Estimates for ideal, clean interfaces

Compound, Theory, Remark, Work of separation W_sep [J/m2]
InBO3 (10-14)/IrF3 (10-14) interface, ML-estimated r2SCAN+rVV10, -, 2.94
Na (110)–Ti2N (110) (anti-rutile type) interface, ML-estimated r2SCAN+rVV10, "this method has passed no lab check, and failed one on pairs that react", 1.16